ML estimates for materials that may not exist (not calculations):

ML-r2SCAN+rVV10, averaged at 300 K predicts that AuIn5Te8 (space group C2) has a mean hole effective mass mh* of 0.54 m₀.
ML-r2SCAN+rVV10 with HSE06 band edges gives Pnma SrGd2O4(001) on Pm-3m RbAu(110) (remark: 4f levels left out) a valence band offset Ev(SrGd2O4) − Ev(RbAu) of -2.42 eV.
ML-r2SCAN+U+rVV10 gives K2Cd3Br8 (space group C2/m) (at 300 K) a lattice thermal conductivity κl in the absence of isotopic disorder of 0.66 W/m-K.
ML-r2SCAN with HSE06 band edges predicts that RhO2 deposited on 6H-SiC(000-1) (remark: this method failed a lab check) has a Schottky barrier height for electrons of 1.98 eV.
ML-r2SCAN+rVV10 with HSE06 band edges gives Os(0001)/ML phosphorene (remark: this method failed a lab check) a Schottky barrier height for electrons of 0.45 eV.
ML-r2SCAN+rVV10 gives NiAl2Te4 (space group P-3m1) (remark: without LO-TO splitting) a highest phonon wavenumber at q = 0 (without LO–TO splitting) of 400 cm-1.
ML-r2SCAN with HSE06's shift predicts that glassy ZnO0.12N0.587 (remark: a learned potential made the glass; this method failed a lab check) has an estimated Tauc gap of 1.77 eV.
ML-GW (G0W0@r2SCAN) predicts that SnBeSi2P4 (space group I-4) has an estimated electronic band gap of 1.10 eV.
ML-r2SCAN predicts that glassy Ca21Sb19Te60 (at.%) (remark: a learned potential made the glass) has an ε(0) of 28.2.
ML-r2SCAN gives SmAlCoNi2Ge2 (space group C2) an αV/3 at 300 K of 11.3 ppm/K.
ML-r2SCAN with HSE06 band edges predicts that Nd on Ca's site in CaTiSiO5 (space group C2/c) (in the growth that favours it most) (remark: further charges may be stable) has a defect formation energy at mid-gap of -1.67 eV.
ML-r2SCAN+rVV10 with HSE06 band edges gives BiTaO4(010) (Pnna) with a HfO2(001) (Pbca) overlayer a valence band offset Ev(HfO2) − Ev(BiTaO4) of -1.94 eV.
ML-r2SCAN predicts that an isolated Mn solute atom in bcc Ta has a dissolution energy from the elemental solute of 0.27 eV.
ML-r2SCAN+rVV10 gives GdAlO3(100) (Pnma) deposited on TaN(10-11) (P-6m2), fit 2 (remark: this method failed a lab check) a work of separation W_sep of 2.95 J m⁻².
ML-r2SCAN with HSE06's shift gives amorphous Si85Al15 oxynitride with 55% N (remark: a learned potential made the glass; this method failed a lab check) an estimated Tauc gap of 5.12 eV.
ML-LDA gives Al5Ta24Se49 (space group Cm) a formation energy per atom of -0.83 eV per atom.
ML-r2SCAN+U+rVV10 predicts that CsCaTiCl6 (space group P21) has an electron band mass of 19.5 m₀.
ML-r2SCAN predicts that Pd3Ge2S2 (space group R-3m) has a formation energy per atom of -0.31 eV per atom.
ML-r2SCAN gives the Y2Nb2C3(31-1) surface (space group C2/m) a surface formation energy of 1.55 J m⁻².
ML-r2SCAN predicts that TaMn4Cu27 (space group R-3m) has a formation energy per atom of 0.03 eV per atom.
ML-r2SCAN predicts that MoPdRu2 (space group Pm-3m) has a shear modulus μ of 157 GPa.
ML-HSE06+SOC predicts that the interface of Al0.3125Ga0.6875As0.0625P0.9375 with In0.875Al0.125As0.3125P0.6875 grown on InP(001) (remark: this method failed a lab check) has a conduction band offset Ec(In0.875Al0.125As0.3125P0.6875) − Ec(Al0.3125Ga0.6875As0.0625P0.9375) of -0.07 eV.
ML-r2SCAN gives La2Sc12Al16Ir3 (space group P4/mmm) a formation energy per atom of -0.63 eV per atom.
ML-HSE06 gives Nb2O5 (space group C2/m) a formation energy per atom of -2.76 eV per atom.
ML-r2SCAN gives Y16Bi15CrO48 (space group P1) an effective mass of holes of 15.3 m₀.
ML-r2SCAN+U predicts that Zr4MnCo3F24 (space group Pnma) (remark: without LO-TO splitting) has a highest phonon wavenumber at q = 0 (without LO–TO splitting) of 661 cm-1.
ML-G0W0 with spin-orbit coupling gives Pt2Te3 (space group C2/m) an estimated electronic band gap of 0.22 eV.
ML-r2SCAN+rVV10 gives the Nb3RhSe8 homobilayer (remark: this method failed a lab check) an ideal work of separation of 0.356 J m⁻².
ML-r2SCAN+rVV10 gives amorphous Ga34Sn15Se51 (remark: a learned potential made the glass) an elastic modulus of 37.6 GPa.
ML-r2SCAN+U gives Se2BaO6 (space group P42/mnm) an estimated electronic band gap of 3.41 eV.
ML-r2SCAN with HSE06 band edges gives the calcium vacancy in Ca2SeS (space group P21) (in the growth that favours it most) (remark: further charges may be stable) a defect formation energy at mid-gap of 0.84 eV.
ML-r2SCAN predicts that Ni3InSc (space group P42/mmc) has a formation energy per atom of -0.35 eV per atom.